A fitted model's guesses for real and hypothetical materials (not first-principles results)

ML-r2SCAN meta-GGA run on TaPd6Cu (space group No. 123) finished: formation energy per atom = -0.33 eV per atom
ML-r2SCAN+rVV10 run on Hg2SnSiAs4 (space group No. 82) finished: formation energy per atom = -0.03 eV per atom
ML-r2SCAN meta-GGA run on Si0.54Al0.46O1.59N0.12 glass (remark: a learned potential made the glass) finished: formation energy = -2.83 eV per atom
ML-r2SCAN+rVV10 run on amorphous Ge18Se39Te43 (remark: a learned potential made the glass) finished: density = 4.90 g/cm^3